Calculated results with some random noise added

Crystal  Space group  System  Theory  Remark  Result
monoclinic HfO2  P21/c  Al on Hf's site next to S on O's site  approximate HSE06  the host may rearrange around Al_Hf–S_O(+5); Al_Hf–S_O(+5) may not be converged; a level of Al_Hf–S_O may be missing  (3+/5+) charge transition level above the VBM 0.77 eV
2H-WSe2  P63/mmc  Cl on Se's site next to a vacancy of W  approximate HSE06  -  acceptor ionization energy (1-/0) 0.45 eV
calcium fluoride CaF2  Fm-3m  F_i–F_i complex  approximate HSE06  -  binding energy of the complex (positive means attraction) for F_i¹⁻ + F_i¹⁻ -> (F_i–F_i)²⁻ -0.11 eV
h-BN  P63/mmc  C on N's site next to C on N's site  approximate HSE06  -  binding energy of the complex (positive means attraction) for C_N⁰ + C_N⁰ -> (C_N–C_N)⁰ 0 eV
monoclinic ZrO2  -  Ti_Zr–Mg_Zr complex  approximate HSE06  -  binding energy of the complex (positive means attraction) for Mg_Zr²⁻ + Ti_Zr⁰ -> (Mg_Zr–Ti_Zr)²⁻ -0.15 eV
alpha-Al2O3  R-3c  Si on Al's site next to Zn on Al's site  approximate HSE06  -  binding energy of the complex (positive means attraction) for neutral pair from neutral constituents 7.66 eV
GaN  P63mc  Si migration by the interstitial mechanism, wurtzite, charge +2  approximate r2SCAN  In r2SCAN a form with the displaced host atom further from the guest, or the host further rearranged, lies up to 0.3 eV below the lowest compact form  migration barrier in the (0 0 1) plane 1.24 eV
zinc-blende Si0.5Ge0.5  -  H_i–H_i complex, ordered alloy  approximate HSE06  -  binding energy of the complex (positive means attraction) for H_i¹⁻ + H_i¹⁺ -> (H_i–H_i)⁰ 1.96 eV
zircon (ZrSiO4)  -  H_i–V_Si complex  approximate HSE06  the host may rearrange around v_Si–H_i(0); v_Si(0) can rearrange into a lower defect; the host may rearrange around v_Si(0); v_Si can rearrange into a lower defect  binding energy of the complex (positive means attraction) for neutral pair from neutral constituents 5.9 eV
ordered Hf0.5Zr0.5O2  Pc  V_O–Y_Zr complex, ordered alloy  approximate HSE06  -  binding energy of the complex (positive means attraction) for Y_Zr¹⁻ + V_O²⁻ -> (Y_Zr–V_O)³⁻ -0.66 eV
rhombohedral LaAlO3  R-3c  H_i–H_i complex  approximate HSE06  -  binding energy of the complex (positive means attraction) for neutral pair from neutral constituents 3.87 eV
4H-SiC  -  B_Si–B_Si complex  approximate HSE06  -  binding energy of the complex (positive means attraction) for Fermi energy at mid-gap -1.08 eV
orthorhombic YF3  -  Al diffusing interstitially, singly positive  approximate HSE06  -  migration barrier along [0 1 0] 0.85 eV
tetragonal SrTiO3  I4/mcm  F on O's site next to a vacancy of Ti  approximate HSE06  sensitive to the host's soft mode; the perfect host can distort, which the reference lacks; F_O–v_Ti can rearrange into a lower defect; v_Ti can rearrange into a lower defect  binding energy of the complex (positive means attraction) for F_O¹⁺ + V_Ti⁴⁻ -> (F_O–V_Ti)³⁻ 0.6 eV
rutile GeO2  P4_2/mnm  N_O–As_Ge complex  approximate HSE06  -  binding energy of the complex (positive means attraction) for As_Ge¹⁺ + N_O⁰ -> (As_Ge–N_O)¹⁺ -0.46 eV
zinc-blende GaAs  F-43m  Ga_As defect  approximate HSE06  -  (0/1+) charge transition level above the VBM 0.43 eV